Machine-learning estimates, not calculations

When a Be atom occupying a Ga lattice site complexed with C in an interstitial position in GaSb is calculated with ML-HSE06, the binding energy (positive = bound) for (Be_Ga–C_i)^- from Be_Ga^- + C_i^0 is 0.5 eV.
We ran ML-predicted HSE06 on Nb on Si's site next to Sc on Si's site in α-quartz SiO2 (P3221) and found that its binding energy (positive = bound) for Fermi energy at mid-gap is 1.22 eV.
When a Cl atom occupying an O lattice site complexed with N in an interstitial position in monoclinic O2Zr is calculated with surrogate HSE06, the binding energy (positive = bound) for (Cl_O–N_i)^2- from Cl_O^0 + N_i^2- is 0.63 eV.
When a Se atom occupying a N lattice site complexed with a Si atom occupying a Ga lattice site in GaN is calculated with ML-predicted HSE06, the binding energy (positive = bound) for neutral pair from neutral constituents is -0.77 eV.
We ran ML-predicted HSE06 on a Zn atom occupying a C lattice site complexed with a C-site vacancy in 4H-CSi (P6_3mc) (remark: shallow levels aren't counted) and found that its transition level ε(-/2-) measured from the VBM is 2.47 eV.
When a N atom occupying an O lattice site complexed with a Zr atom occupying a Ge lattice site in quartz-type GeO2 is calculated with ML-predicted HSE06, the binding energy (positive = bound) for (N_O–Zr_Ge)^+ from N_O^+ + Zr_Ge^0 is 0.07 eV.
When a La atom occupying a Hf lattice site complexed with Na in an interstitial position in polar orthorhombic HfO2 (Pca2_1) is calculated with surrogate HSE06, the binding energy (positive = bound) for (La_Hf–Na_i)^2+ from La_Hf^+ + Na_i^+ is 0.04 eV.
When an In atom occupying an Al lattice site complexed with Li in an interstitial position in theta-Al2O3 (C2/m) is calculated with surrogate HSE06, the binding energy (positive = bound) for (In_Al–Li_i)^+ from In_Al^0 + Li_i^+ is 0.06 eV.
We ran estimated HSE06 on Li on Si's site next to interstitial F in Si2N2O (Cmc21) and found that its binding energy (positive = bound) for (Li_Si–F_i)^4- from Li_Si^3- + F_i^- is -1.04 eV.
When a substitutional As atom complexed with Fe in an interstitial position in Si is calculated with estimated HSE06 (remark: shallow levels aren't counted), the transition level ε(+/0) measured from the VBM is 1.05 eV.
When an Al atom occupying a Ga lattice site complexed with a N atom occupying an O lattice site in β-Ga2O3 (C2/m) is calculated with ML-HSE06, the binding energy (positive = bound) for (Al_Ga–N_O)^2+ from Al_Ga^0 + N_O^2+ is -0.32 eV.
We ran estimated r²SCAN on As interstitial migration in OZn (charge state +1) and found that its migration barrier is 0.79 eV.
We ran ML-predicted r²SCAN on vacancy-mediated Re diffusion on the Sc sublattice in bixbyite O3Sc2 (charge state +1) and found that its migration barrier is 3.19 eV.
We ran ML-HSE06 on Ba on Hf's site next to Zn on Hf's site in HfZrO4 (Pc) (an ordered alloy) and found that its binding energy (positive = bound) for (Ba_Hf–Zn_Hf)^2- from Ba_Hf^0 + Zn_Hf^2- is 1.43 eV.
We ran ML-HSE06 on Si on B's site next to interstitial Li in BN (F-43m) and found that its binding energy (positive = bound) for (Si_B–Li_i)^2+ from Si_B^+ + Li_i^+ is -0.57 eV.
When a Ca atom occupying a Zn lattice site complexed with a Ta atom occupying a Zn lattice site in zinc blende SZn (F-43m) is calculated with surrogate HSE06 (remark: shallow levels aren't counted), the transition level ε(+/0) measured from the VBM is 2.87 eV.
We ran estimated HSE06 on a Ge atom occupying an Al lattice site complexed with a Re atom occupying an Al lattice site in AlN and found that its binding energy (positive = bound) for Fermi energy at mid-gap is -0.45 eV.
We ran estimated HSE06 on interstitial Be next to interstitial Li in C (Fd-3m) (remark: shallow levels aren't counted) and found that its transition level ε(0/-) measured down from the CBM is 0.23 eV.
We ran ML-estimated HSE06 on C migration by the interstitial mechanism in ZnSe (F-43m) (zinc-blende, charge 0) and found that its migration barrier is 1.1 eV.
When a N atom occupying a P lattice site complexed with a W atom occupying a Ga lattice site in GaP is calculated with surrogate HSE06 (remark: shallow levels aren't counted), the transition level ε(2+/+) measured from the VBM is 0.29 eV.
When a Ni atom occupying an In lattice site complexed with an O interstitial in c-In2O3 is calculated with ML-estimated HSE06, the binding energy (positive = bound) for neutral pair from neutral constituents is 0.95 eV.
When a substitutional Ga atom complexed with Ni in an interstitial position in Ge is calculated with surrogate HSE06, the binding energy (positive = bound) for (Ga_Ge–Ni_i)^- from Ga_Ge^- + Ni_i^0 is 0.11 eV.
We ran ML-estimated HSE06 on a P atom occupying a Te lattice site complexed with a Zn atom occupying a Cd lattice site in CdTe and found that its binding energy (positive = bound) for Fermi energy at the conduction band edge is 0.04 eV.
We ran ML-HSE06 on a Si atom occupying an O lattice site complexed with Cu in an interstitial position in anatase (O2Ti) and found that its binding energy (positive = bound) for (Si_O–Cu_i)^3+ from Si_O^2+ + Cu_i^+ is 0.45 eV.